compound; space group; theory; result
Ti5Sr4Ge4O22; C2/m; ML-HSE06, on the structure from r2SCAN; optical dielectric constant ε∞ calculated with HSE06 3.94
Nb2Cu3Ag3Se4S4; P-3m1; ML-HSE06 hybrid DFT; electronic part of the relative permittivity (εel) 7.02
NbNdLiKO5; P4/nmm; ML-r2SCAN meta-GGA; electronic part of the relative permittivity (εel) 3.54
Li2Ba2CeS5; C2/m; ML-r2SCAN meta-GGA; r2SCAN electronic dielectric constant 5.36
Zn2PbK2S4; C2/m; ML-r2SCAN meta-GGA; r2SCAN electronic dielectric constant 5.24
Sn4SrCa23O32; Cmmm; ML-r2SCANh; electronic part of the relative permittivity (εel) 3.26
Zr3SrBa2O9; Cmm2; ML-r2SCAN meta-GGA; r2SCAN electronic dielectric constant 4.36
Sr2As6S11; P1; ML-HSE06 hybrid DFT; electronic part of the relative permittivity (εel) 6.67
TiCuFr2O4; Cm; ML-HSE06, on the structure from r2SCAN; electronic part of the relative permittivity (εel) 3.41
GaSb3O6; P21/c; ML-r2SCAN meta-GGA; r2SCAN electronic dielectric constant 5.05
MoAg3O4F; P-43m; ML-r2SCAN meta-GGA; electronic part of the relative permittivity (εel) 4.17
ZnCa3O4; R-3m; ML-r2SCAN meta-GGA; electronic part of the relative permittivity (εel) 3.84
CrFeO3; P-1; ML-r2SCAN+U and HSE06; electronic part of the relative permittivity (εel) 5.57
Ba3SrTa2O9; P-3m1; ML-HSE06 hybrid DFT; electronic part of the relative permittivity (εel) 3.85
C3H7N2O4PS; P21/c; ML-HSE06 hybrid DFT; electronic part of the relative permittivity (εel) 2.69
Cu2SO6; P-1; ML-HSE06 hybrid DFT; electronic part of the relative permittivity (εel) 5.18